- In4Fe2NiN2 [P4/mmm]: ML-DFT (r2SCAN) reflectance R(λ_dip) 45.7 %
- Si3Ni2Sn3P4Rh3 [P42/nnm]: ML-DFT (r2SCAN) reflectance R(λ_dip) 49.6 %
- Ca2Pd4AuGa3 [P-4m2]: ML-DFT (r2SCAN) reflectance R(λ_dip) 47.3 %
- Ba4Ta6Mn3Al9Rh [P4/mmm]: ML-r2SCAN+rVV10 reflectance R(λ_dip) 45.9 %
- Ho6ZrTaRh8 [Cm]: ML-DFT (r2SCAN) reflectance R(λ_dip) 41.9 %
- Ba10Si5Ag5Ir6Pt4 [P4mm]: ML-DFT (r2SCAN) reflectance R(λ_dip) 35.5 %
- Ni12Zn3Ge [P4/mmm]: ML-DFT (r2SCAN) reflectance R(λ_dip) 57.1 %
- DyVFe5Hg2 [P4/nmm]: ML-DFT (r2SCAN) reflectance R(λ_dip) 51.1 %
- ZrRuYZn [P-3m1]: ML-DFT (r2SCAN) reflectance R(λ_dip) 48.0 %
- Sc4Pd2Bi [R-3m]: ML-DFT (r2SCAN) reflectance R(λ_dip) 38.3 %
- VNiRuAs [F-43m]: ML-DFT (r2SCAN) reflectance R(λ_dip) 50.5 %
- Sr4LuBi3Se4 [R-3m]: ML-r2SCAN+rVV10 reflectance R(λ_dip) 18.4 %
- HfMnZn10Au15 [P42/mcm]: ML-DFT (r2SCAN) reflectance R(λ_dip) 62.1 %
- InCuSb2 [P4/nmm]: ML-DFT (r2SCAN) reflectance R(λ_dip) 63.0 %
- Mg2Pd5Sb [Pbam]: ML-DFT (r2SCAN) reflectance R(λ_dip) 51.2 %
- HfCuAs2 [P4/nmm]: ML-DFT (r2SCAN) reflectance R(λ_dip) 47.0 %